Estimates for ideal, clean interfaces

Formula  Method  Remark  Result
hexagonal YCo₅(101̄0)/hexagonal TaB₂(101̄2) interface  estimated r²SCAN+rVV10  -  work of interfacial separation 4.64 J m⁻²
Fe(110) on fluorite-type CdF₂(111)  estimated r²SCAN+rVV10  this method failed a lab check: a work of adhesion's change between two substrates  work of separation (WoS) 1.24 J m⁻²
P6/mmm YbSi2(11-21) on I-42d CuBS2(110)  estimated r²SCAN+rVV10  this method failed a lab check: work of separation  work of interfacial separation 1.33 J m⁻²
Fm-3m LaSe(100) on Pm-3m TmAu(111)  estimated r²SCAN+rVV10  -  work of interfacial separation 1.48 J m⁻²
hexagonal YSi₂(101̄1)/orthorhombic Bi₂SiO₅(110) interface  estimated r²SCAN+rVV10  this method failed a lab check: work of separation  work of interfacial separation 1.29 J m⁻²
cubic TiN(100)/tetragonal BaO₂(001) interface  estimated r²SCAN+rVV10  this method failed a lab check: work of separation  work of interfacial separation 1.5 J m⁻²
cubic PtIn₂(111)/tetragonal La₂O₂Te(103) interface  estimated r²SCAN+rVV10  this method failed a lab check: work of separation  work of interfacial separation 0.86 J m⁻²
tetragonal RuO₂(100)/cubic TiRu(111) interface  estimated r²SCAN+rVV10  -  work of interfacial separation 4.93 J m⁻²
cubic CdS(110)/tetragonal KrF₂(112) interface  estimated r²SCAN+rVV10  -  work of interfacial separation 0.47 J m⁻²
cubic RuAl(100)/tetragonal SrGa₄(112) interface  estimated r²SCAN+rVV10  -  work of interfacial separation 4.16 J m⁻²
cubic PdAs₂(110)/cubic Ag(110) interface  estimated r²SCAN+rVV10  -  work of interfacial separation 1.74 J m⁻²
orthorhombic FeSi₂(010)/rhombohedral CuAlO₂(011̄2) interface  estimated r²SCAN+rVV10  -  work of interfacial separation 1.01 J m⁻²
rhombohedral RbErO₂(101̄4)/tetragonal CuGaSe₂(101) interface  estimated r²SCAN+rVV10  -  work of interfacial separation 0.65 J m⁻²
cubic HoTl(100)/cubic BaSnO₃(100) interface  estimated r²SCAN+rVV10  this method failed a lab check: work of separation  work of interfacial separation 3.74 J m⁻²
cubic Cs₂PbCl₆(110)/hexagonal LiO(112̄0) interface  estimated r²SCAN+rVV10  -  work of interfacial separation 0.63 J m⁻²
orthorhombic Mo₂C(111)/cubic Mo₃Ga(100) interface  estimated r²SCAN+rVV10  -  work of interfacial separation 4.85 J m⁻²
orthorhombic Cu₃Sn(100)/cubic Co(111) interface  estimated r²SCAN+rVV10  -  work of interfacial separation 3.04 J m⁻²
CuZn(110) on TiO₂(110) (rutile type)  estimated r²SCAN+rVV10  this method failed a lab check: a work of adhesion's change between two substrates  work of separation (WoS) 1.12 J m⁻²
TaN(101̄0) [P6̄2m]/orthorhombic SrCO₃(001) interface  estimated r²SCAN+rVV10  this method failed a lab check: work of separation  work of interfacial separation 2.18 J m⁻²
hexagonal PdTe(101̄0)/cubic LaPd₃(111) interface  estimated r²SCAN+rVV10  -  work of interfacial separation 1.77 J m⁻²
orthorhombic ZrTe₅(010)/orthorhombic BaZnOS(110) interface  estimated r²SCAN+rVV10  this method failed a lab check: work of separation  work of interfacial separation 0.42 J m⁻²
cubic TbHg(111)/cubic C(111) interface  estimated r²SCAN+rVV10  this method failed a lab check: work of separation  work of interfacial separation 4.01 J m⁻²
cubic K(100)/tetragonal Co₂B(101) interface  estimated r²SCAN+rVV10  -  work of interfacial separation 1.28 J m⁻²
cubic Nb₃Au(100)/orthorhombic Ca₃Ti₂O₇(110) interface  estimated r²SCAN+rVV10  this method failed a lab check: work of separation  work of interfacial separation 2.09 J m⁻²
P42/mnm RuO2(100) on Cmmm Nb5B6(010)  estimated r²SCAN+rVV10  -  work of interfacial separation 4.99 J m⁻²
P213 RhSi(111) on Fm-3m CaF2(111)  estimated r²SCAN+rVV10  this method failed a lab check: work of separation  work of interfacial separation 0.79 J m⁻²
monoclinic Nb₆C₅(021)/rhombohedral Ba₂PCl(0001) interface  estimated r²SCAN+rVV10  this method failed a lab check: work of separation  work of interfacial separation 0.8 J m⁻²
cubic Ba₃SnO(110)/tetragonal PbTiO₃(100) interface  estimated r²SCAN+rVV10  this method failed a lab check: work of separation  work of interfacial separation 1 J m⁻²
hexagonal CdSe(101̄0)/rhombohedral SrNiF₆(101̄0) interface  estimated r²SCAN+rVV10  -  work of interfacial separation 0.56 J m⁻²
La(001) on S-terminated 211 MAX-type Ti₂SC(0001)  estimated r²SCAN+rVV10  this method has passed no lab check, and failed one on pairs that react  work of separation (WoS) 2.78 J m⁻²
cubic K₂Te(111)/trigonal SrMg₂Bi₂(0001) interface  estimated r²SCAN+rVV10  -  work of interfacial separation 0.39 J m⁻²
cubic Y₂C₃(110)/tetragonal Nb₅Se₄(110) interface  estimated r²SCAN+rVV10  -  work of interfacial separation 1.73 J m⁻²